These calculated values have been blurred a little, so none is exact

crystal & case & functional & remark & (1−/1+) level relative to the valence band maximum [eV] \\
\hline
monoclinic HfO$_2$ & Mg$_{\mathrm{Hf}}$-F$_{\mathrm{O}}$ complex & approximate HSE & the host may rearrange around F_O–Mg_Hf(+1) & 1.2 \\